Mg6SbAs3 in Ia-3, (110) surface by ML-DFT-r2SCAN -> ionisation energy 4.6 eV
CsAg3MgF6 (cesium silver magnesium fluoride) in R-3c by ML-DFT-r2SCAN -> G 14 GPa
BaOs(PO4)2 in C2/m by ML-DFT-r2SCAN -> hole effective mass 7 mₑ
NdHg(100) (Pm-3m)/ZrO2(100) (P42/nmc) interface by ML-r²SCAN+rVV10 with HSE06 band edges (remark: this method failed a lab check; 4f levels left out) -> electron barrier height 0.8 eV
glassy Zn26C74 (at.%, mass density 2.428 g cm⁻³) by ML-r²SCAN+rVV10 (remark: a learned potential made the glass) -> ΔE_form 0.4 eV atom⁻¹
Ti(0001) (P63/mmc)/CdS(110) (F-43m) interface, coincidence cell 2 by ML-r²SCAN+rVV10 with HSE06 band edges (remark: this method failed a lab check) -> electron barrier height -0.1 eV
Ti13Fe9Ge6Rh3W2 in P4/mmm, (001) surface by ML-DFT-r2SCAN -> E_ads of CO (r2SCAN) -2.5 eV
Hg0.0625Zn0.9375S0.5Te0.5–In0.6875Ga0.3125P heterointerface grown on GaAs(001) by ML-HSE06 + spin-orbit coupling (remark: this method failed a lab check) -> ΔE_v (first layer relative to the second layer) 0.1 eV
C5H8O3 in C2/c by ML-r²SCAN+rVV10 -> hole effective mass 6 mₑ
film of crystalline Cu3Ni on a-HfO2, interfacial oxygen 4.5 nm⁻² by ML-DFT-r2SCAN (remark: a learned potential made the glass) -> rigid work of separation 2.5 J/m2
GaN covered by a-Zr0.8Y0.2O1.63N0.18 by ML-r²SCAN with hybrid band edges (remark: a learned potential made the glass; this method failed a lab check) -> conduction band discontinuity (insulator minus the semiconductor) 1.1 eV
melt-quenched amorphous Ti66Ta34 (at.%) by ML-DFT-r2SCAN (remark: a learned potential made the glass) -> mass density 8.7 g/cc
La2O3 (lanthanum oxide) in Pccn, (010) surface, from the bulk band edges by ML-DFT-HSE06 -> ionisation energy 4.9 eV
Cu3Al2IrO6 (copper aluminum iridium oxide) in C2 by ML-DFT-HSE06 -> ε_inf 5.4
glassy Ga34Ge24Se42 (at.%) by ML-r²SCAN with HSE06's shift (remark: a learned potential made the glass; this method failed a lab check) -> estimated Tauc bandgap E_g 1.0 eV
film of Mg3Ba on a-ZrO2 by ML-DFT-r2SCAN (remark: a learned potential made the glass) -> rigid work of separation 2.1 J/m2
Co3Re3Sn7 intermetallic in P31m, (0001) surface by ML-DFT-r2SCAN -> surface energy σ 0.7 J/m2
ZnCu2 intermetallic in P-3m1, (01-12) surface by ML-DFT-r2SCAN -> work function φ 4.6 eV
film of As on a-HfSiO4 by ML-DFT-r2SCAN (remark: a learned potential made the glass; this method failed a lab check) -> effective workfunction Φ_eff 4.5 eV
α-SrAl2O4, Ca_Sr defect by ML-r²SCAN with HSE06 band edges (remark: further charges may be stable) -> (+1/0) level relative to the valence band maximum 0.8 eV
Ni2ZnGe2 (nickel zinc germanide) in P-3m1, (11-21) surface by ML-DFT-r2SCAN -> work function φ 4.6 eV
BaAl2TiO6 in C2/c by ML-DFT-HSE06 -> estimated E_gap 5.9 eV
Ag4HfSe4 (silver hafnium selenide) in I-42m by ML-r²SCAN+rVV10 -> G 12 GPa
Al(001) on BaF2(111) (fluorite structure) by ML-r²SCAN+rVV10 with HSE06 band edges -> electron barrier height 2.5 eV